## La4GePS2 in P2/m
ML-r2SCAN results
predicted band gap E<sub>g</sub>: 0.00 eV

## RbAu2F7 in C2/c
ML-r2SCAN results
predicted band gap E<sub>g</sub>: 2.47 eV